Machine-learning estimates for materials that may not exist

Sc3IrS6 in P3m1 by ML-r2SCAN => bulk modulus 73 GPa
MnNb6V4In3Rh11 in P2/m by ML-r2SCAN => bulk modulus 196 GPa
HfZr7Si8Ni3Ag21 in Cccm by ML-r2SCAN => bulk modulus 127 GPa
La2Ni3IrGe4 in P-4m2 by ML-r2SCAN => bulk modulus 127 GPa
Cr2Pd9Pt in P4/mmm by ML-r2SCAN => bulk modulus 180 GPa
Tl2V7O3F26 in Pnc2 by ML-r²SCAN+U => bulk modulus 22 GPa
Sr2Ca4Y3Pd6 in Immm by ML-r2SCAN => bulk modulus 43 GPa
Y4Lu6In5Pd25 in P-31m by ML-r2SCAN => bulk modulus 122 GPa
Y4Mn3Ga in P4/mmm by ML-r2SCAN => bulk modulus 56 GPa
MgPd3 in Pm-3m by ML-r2SCAN => bulk modulus 143 GPa
Y2Ir4CuP3 in P-4m2 by ML-r2SCAN => bulk modulus 202 GPa
Ga2Pt3Si in R-3m by ML-r2SCAN => bulk modulus 169 GPa